ML estimates for materials that may not exist

[ML-r²SCAN] Sr3Ir2Ge4 (space group C2/m): volume per atom = 23.5 A^3/atom